Predictions of a model fitted to DFT for real and hypothetical materials (not first-principles results)

When a-S₀.₈₃Ge₀.₀₉Sb₀.₀₈ is calculated with ML-r²SCAN+D3 (remark: a learned potential made the glass), the estimated band gap excluding tail states is 2.08 eV.

When a-Si₀.₄₈Al₀.₃₁Y₀.₂₁O₁.₇₄ is calculated with ML-r²SCAN (remark: a learned potential made the glass), the estimated E_gap (incl. tail states) is 4.61 eV.

We ran ML-HSE06 on amorphous S19Sb11Se70 (remark: a learned potential made the glass) and found that its estimated band gap excluding tail states is 1.96 eV.

When amorphous Ge22Si7Sb7S51Te13 is calculated with ML-HSE06 (remark: a learned potential made the glass), the estimated band gap excluding tail states is 2.31 eV.

We ran ML-HSE06 on a-Se₀.₅₁Sb₀.₃₃As₀.₁₆ (remark: a learned potential made the glass) and found that its estimated band gap excluding tail states is 1.78 eV.

We ran ML-HSE06 on a-Si₀.₉₁Sr₀.₀₇Mg₀.₀₂O₁.₉₁ (remark: a learned potential made the glass) and found that its estimated E_gap (incl. tail states) is 5.68 eV.

When amorphous aluminum silicon oxynitride (Si/(Al+Si) = 0.46, N/(N+O) = 0.24) is calculated with ML-HSE06 (remark: a learned potential made the glass), the estimated E_gap (incl. tail states) is 4.50 eV.

We ran ML-r²SCAN on a-Si₀.₆₅Sc₀.₃₅O₁.₈₂ (remark: a learned potential made the glass) and found that its estimated E_gap (incl. tail states) is 4.31 eV.

When a-Se₀.₆₇S₀.₃₃ is calculated with ML-HSE06 (remark: a learned potential made the glass), the estimated band gap excluding tail states is 2.53 eV.

We ran ML-HSE06 on amorphous Sb79Al21 oxynitride with 16% N (remark: a learned potential made the glass) and found that its estimated E_gap (incl. tail states) is 3.01 eV.

When amorphous silicon aluminum strontium oxynitride (Al/(Si+Al+Sr) = 0.4, Sr/(Si+Al+Sr) = 0.1, N/(N+O) = 0.1) is calculated with ML-HSE06 (remark: a learned potential made the glass), the estimated E_gap (incl. tail states) is 4.78 eV.

When a-Se₀.₆₂Sb₀.₁₅Ga₀.₁₄As₀.₀₉ is calculated with ML-HSE06 (remark: a learned potential made the glass), the estimated band gap excluding tail states is 1.84 eV.

We ran ML-r²SCAN+D3 on amorphous Ge14Si9Se77 (remark: a learned potential made the glass) and found that its estimated band gap excluding tail states is 1.83 eV.

When a-Si₀.₄₁Ta₀.₄₁Sr₀.₁₈O₂.₀₃ is calculated with ML-HSE06 (remark: a learned potential made the glass), the estimated E_gap (incl. tail states) is 5.02 eV.

When amorphous La53Se25Ta22 oxynitride with 39% N is calculated with ML-r²SCAN (remark: a learned potential made the glass), the estimated E_gap (incl. tail states) is 2.68 eV.

We ran ML-r²SCAN on amorphous silicon yttrium tantalum oxynitride (Y/(Si+Y+Ta) = 0.28, Ta/(Si+Y+Ta) = 0.21, N/(N+O) = 0.31) (remark: a learned potential made the glass) and found that its estimated E_gap (incl. tail states) is 2.92 eV.

When a-Al₀.₇₃Si₀.₁₆Ti₀.₁₁O₁.₆₄ is calculated with ML-HSE06 (remark: a learned potential made the glass), the estimated E_gap (incl. tail states) is 4.51 eV.

We ran ML-r²SCAN+D3 on a-Te₀.₆₁Ge₀.₁₇Al₀.₁₅Se₀.₀₇ (remark: a learned potential made the glass) and found that its estimated band gap excluding tail states is 1.08 eV.

When a-Se₀.₇Te₀.₂₅Si₀.₀₅ is calculated with ML-HSE06 (remark: a learned potential made the glass), the estimated band gap excluding tail states is 1.74 eV.

We ran ML-HSE06 on a-Ti₀.₃₉Si₀.₂₈Sr₀.₁₈Sc₀.₁₅O₁.₇₅ (remark: a learned potential made the glass) and found that its estimated E_gap (incl. tail states) is 4.57 eV.

We ran ML-r²SCAN on amorphous Sb oxynitride with 35% N (remark: a learned potential made the glass) and found that its estimated E_gap (incl. tail states) is 1.90 eV.

When a-Al₀.₄₉Ta₀.₄₂Si₀.₀₅Ti₀.₀₄O₁.₉₆ is calculated with ML-HSE06 (remark: a learned potential made the glass), the estimated E_gap (incl. tail states) is 4.74 eV.

When amorphous As32Sb21Se47 is calculated with ML-r²SCAN+D3 (remark: a learned potential made the glass), the estimated band gap excluding tail states is 1.46 eV.

We ran ML-r²SCAN on amorphous Al37La36Ta16As11 oxide (remark: a learned potential made the glass) and found that its estimated E_gap (incl. tail states) is 4.12 eV.

When amorphous Ge30Ga15S55 is calculated with ML-HSE06 (remark: a learned potential made the glass), the estimated band gap excluding tail states is 2.42 eV.

When amorphous Ge44Sr38Al18 oxide is calculated with ML-r²SCAN (remark: a learned potential made the glass), the estimated E_gap (incl. tail states) is 3.76 eV.

When amorphous Y75Ge25 oxynitride with 37% N is calculated with ML-r²SCAN (remark: a learned potential made the glass), the estimated E_gap (incl. tail states) is 2.85 eV.

We ran ML-r²SCAN on amorphous Si53Ti28Sr19 oxynitride with 35% N (remark: a learned potential made the glass) and found that its estimated E_gap (incl. tail states) is 2.23 eV.

When amorphous Mg50Al29Ti14As7 oxide is calculated with ML-HSE06 (remark: a learned potential made the glass), the estimated E_gap (incl. tail states) is 4.66 eV.

We ran ML-r²SCAN on amorphous silicon titanium oxynitride (Ti/(Si+Ti) = 0.28, N/(N+O) = 0.09) (remark: a learned potential made the glass) and found that its estimated E_gap (incl. tail states) is 2.57 eV.

We ran ML-r²SCAN on amorphous Si48Ta37Al15 oxide (remark: a learned potential made the glass) and found that its estimated E_gap (incl. tail states) is 3.80 eV.

When amorphous La66As34 oxynitride with 8% N is calculated with ML-r²SCAN (remark: a learned potential made the glass), the estimated E_gap (incl. tail states) is 3.41 eV.